Values estimated by a neural network for materials that may not exist (not calculations).

Compound	Symmetry	Theory	E_form [eV/atom]
B₂Ni₄Zr	No. 5	ML-r²SCAN	-0.5
CaK₂Te₂	No. 166	ML-r2SCAN+rVV10	-1.5
ClLaTe	No. 129	ML-HSE06+D3	-2.3
NiO₄S	No. 15	ML-r²SCAN	-1.3
Cs₂PtC₂H	No. 44	ML-r²SCAN	-0.2
MgRu₂Sr₃	No. 123	ML-PBEsol	0.2
Al₂CS	No. 122	ML-r²SCAN	-0.7
Y3Ir2AgIn3	P-62m	ML-r²SCAN	-0.7
As₂Ga₂GePd₁₁Sc	No. 71	ML-r²SCAN	-0.6
BaCeF₈K₂	No. 119	ML-r²SCAN	-3.8
LaSc2N3	P3	ML-r²SCAN	-1.8
Al₂CoCr	No. 123	ML-r²SCAN	-0.3
SrCuAu4Zn2	R-3m	ML-r²SCAN	-0.4
Bi₅RbTe₈	No. 187	ML-r2SCAN+rVV10	-0.4
AuSb₃	No. 146	ML-r2SCAN+rVV10	0.0
CsSSe₂V	No. 2	ML-r2SCAN+rVV10	-1.1